A fitted model's guesses for known or invented materials.

When Sr3RuZn [Fmmm, No. 69] is calculated with ML-r2SCAN meta-GGA, the interband imaginary permittivity ε″ at 0.75 eV is 30.3.

When Sc3Ag4Y [Pmm2, No. 25] is calculated with ML-r2SCAN meta-GGA, the interband imaginary permittivity ε″ at 0.75 eV is 47.3.

We ran ML-r2SCAN+rVV10 shifted to the HSE06 gap on Ge14Te16WBr14O14 [R-3m] and found that its theoretical maximum power conversion efficiency of a 0.5 μm thick solar cell from direct absorption is 19.9 %.

We ran ML-r2SCAN+U on Sr2Mn2O7 [Fdd2, No. 43] and found that its relative change in magnetic moment per unit volumetric strain, (dM/M)/(dV/V) is 0.21.